These calculated values have been blurred a little, so none is exact

- α-Al2O3, nearest-neighbour pair of one Zn atom in place of a host Al atom and an empty Al lattice site: approximate HSE06 (remark: Zn_Al–v_Al(0) can rearrange into a lower defect; Zn_Al–v_Al can rearrange into a lower defect) 0/-1 ionization level above the VBM 1.46 eV
- monoclinic ZrO2 in P21/c, N occupying one O site immediately neighbouring the Al-on-Zr substitution: approximate HSE06 pair binding energy for a Fermi level at the conduction band's bottom -0.14 eV
- monoclinic HfO2 in P21/c, Ti on Hf's site next to a vacancy of O: approximate HSE06 binding energy (positive if they attract) (Ti_Hf(-1) + v_O(0) → Ti_Hf–v_O(-1)) -0.06 eV
- 4H-SiC in P63mc, P on Si's site next to interstitial C: approximate HSE06 +3/+2 charge-state transition energy above the VBM 0.72 eV
- crystalline InGaZnO4, with Ga and Zn ordered in rows, complex of a Sn atom occupying a Ga site and a V_Zn vacancy: approximate HSE06 binding energy (attraction positive) for Sn_Ga(+1) + v_Zn(-2) → Sn_Ga–v_Zn(-1) 0.76 eV
- β-Ga2O3 in C2/m, H interstitial as a nearest neighbour of N at a site normally held by O: approximate HSE06 binding energy (positive if they attract) (between neutral defects) 3.58 eV
- silicon, nearest-neighbour configuration of interstitial Fe and substitutional Al on the Si site: approximate HSE06 E_B (neutral) 1.63 eV
- HfZrO4 in Pc, complex of C replacing an O atom and Ta at a Hf site, an ordered alloy: approximate HSE06 transition level above valence band (+3/-1) 2.61 eV
- cubic diamond (C), 1NN complex of one S atom in place of a host C atom with substitutional O on the C site: approximate HSE06 binding energy of the pair in charge state +1 4.01 eV
- alpha-quartz SiO2 in P3221, gallium substituting for silicon paired with a nitrogen atom occupying an oxygen site: approximate HSE06 binding energy associated with Ga_Si(-1) + N_O(-1) → Ga_Si–N_O(-2) -1.78 eV
- BAs in F-43m, vacancy-mediated Be diffusion, zinc-blende, on B's site, paired with a vacancy of B, charge -4: approximate r2SCAN (remark: The guest and the vacancy have formal charges of one sign, so they may repel, and be kept together only by the definition; In r2SCAN a form with the empty site further from the guest, or the host further rearranged, lies up to 0.3 eV below the lowest compact form; The r2SCAN search in 216 sites also met a path whose top is at only about 3.1 eV) migration energy (in all three dimensions) 3.96 eV
- wurtzite GaN, Be on the Ga site paired with the Ga vacancy: approximate HSE06 (remark: Be_Ga–v_Ga(+2) can rearrange into a lower defect; the host may rearrange around Be_Ga–v_Ga(+2); Be_Ga–v_Ga can rearrange into a lower defect) binding energy of the pair in charge state +2 1.71 eV
- bixbyite In2O3, Zr-on-In substitution and an interstitial H atom on neighbouring sites: approximate HSE06 pair binding energy for a Fermi level at the host's own trapped hole's level -0.24 eV
- wurtzite AlN, nearest-neighbour configuration of a vacancy left by a missing N atom and one Be atom in place of a host Al atom: approximate HSE06 binding energy of the 0 complex 1.49 eV